Estimates, from a fitted model

For each compound: ML-estimated melting point [K]; ML-estimated average atomic volume [Å³]; ML-estimated thermal conductivity [W/(m K)]
LaEuO3 = 2500 15.61 3.48
YS4 = 1100 22.4 3.24
Eu2Sn = 1500 34.6 1.16
AgMn3P2 = 1300 15.19 2.31
Ir5B6 = 1800 10.12 24.7
Cs2MnTeI8 = 710 43.4 0.401
LaCu = 970 24.4 20.1
SrInP3 = 1200 23.6 2.15
SmHS = 1800 16.32 3.56
TaRh = 2600 15.37 41.3
NbV2 = 2100 15.34 14.2
Li2Ca3In2Te10Bi2 = 1100 30.9 0.58
Hf4FeNi = 1500 18.17 4.87
Cs2MoBr6 = 840 34.0 0.67
fluorine = 78 15.15 2.33
ZnHg2Sb4S9 = 810 24.1 0.71